The following values are all machine-learning estimates of the named functional's results, rather than calculations or measurements. Some random noise has been added.

The value we adopt for the estimated HSE06 interstitial-to-cluster binding energy of the complex formed when oxygen at an interstitial site joins a vacancy decorated with three Si on adjacent substitutional sites in diamond-cubic Ge (remark: all defects neutral) is about 3.2 eV.
With exchange and correlation described by estimated HSE06, the interstitial detachment energy (cost of moving the added interstitial far from the cluster, all species neutral) for the complex formed when an interstitial silver atom joins a vacancy whose nearest neighbours include two In in Si is 3.13 eV.
The estimated HSE06 number for the pair binding energy for neutral defects (> 0 is attractive) of Re substituting for Si paired with La substituting for Si in zinc-blende Si₀.₅Ge₀.₅ (an ordered alloy) is about 0.9 eV.
Using estimated HSE06, we find that the interstitial binding energy (relative to the existing neutral cluster and a distant neutral interstitial, positive if bound) for an interstitial gold atom trapped by a vacancy whose nearest neighbours include two B in diamond cubic Si (Fd-3m, #227) is 5.1 eV.
At the estimated HSE06 level, the incremental binding energy (separate cluster and interstitial minus the combined complex, all neutral) for the complex formed when an interstitial iron atom joins a monovacancy with four Se substituted in its first shell in diamond-cubic germanium is about 1.9 eV.
In this work, the pairing energy (neutral defects, positive means attraction) for the N_Si-Pt_i complex in diamond cubic silicon at the estimated HSE06 level is about 1.77 eV.
Turning to a dopant-vacancy complex of composition AsTe2V in Si, the estimated HSE06 total complex binding energy (summed formation energies of the neutral constituents minus that of the neutral cluster) amounts to 7.5 eV.
For the vacancy–Zr complex (Va<sub>Si</sub>–Zr<sub>Si</sub>) in zinc-blende SiGe (ordered arrangement of the alloy atoms), the association energy for neutral pair from neutral constituents (energy cost of separating the pair) expected from estimated HSE06 is 2.9 eV.
[estimated HSE06] The E_b (energy released on pairing) for neutral pair from neutral constituents for a vacancy of Si next to Br on Si's site in zinc-blende SiGe (F-43m, an ordered alloy) is 2.5 eV.
Here the binding energy for neutral pair from neutral constituents (positive means attraction) for Bi on Ge's site next to interstitial W in diamond-cubic Ge (Fd-3m) is given by estimated HSE06 as about 0.32 eV.
Estimated HSE06 cumulative binding energy for a vacancy decorated with three C and one Be on adjacent substitutional sites in diamond cubic Si (No. 227) (remark: all defects neutral): about 2.87 eV.
